These calculated values have been blurred a little, so none is exact

[approximate HSE06] wurtzite AlN, Mg_Al substitutional defect as a nearest neighbour of the O-on-N substitution (remark: at or just beyond a band edge in HSE06): 0/-2 level relative to the VBM = 6.08 eV
[approximate HSE06] β-Si3N4, C on N's site next to O on N's site: defect-pair binding energy for C_N(+1) + O_N(+1) → C_N–O_N(+2) = -0.45 eV
[approximate HSE06] HfZrO4 (Pc), W_Hf substitution beside substitutional Al on the Zr sublattice, an ordered alloy: -2/-3 transition level relative to the CBM (downward) = -0.02 eV
[approximate HSE06] α-Al2O3, substitutional C on the O site adjacent to the F-on-O substitution (remark: C_O–F_O(-1) has rearranged away from the named sites): transition level below conduction band (0/-1) = 3.24 eV